Machine-learning estimates, not calculations

estimated r²SCAN run on 3C-SiC, C-vacancy-assisted migration of C-site H, q = -1 finished: migration barrier = 3.04 eV
ML-predicted r²SCAN run on GeO2 [P42/mnm], Ca migration by the vacancy mechanism, rutile, on Ge's site, paired with a vacancy of Ge, charge -6 finished: migration barrier = 2.5 eV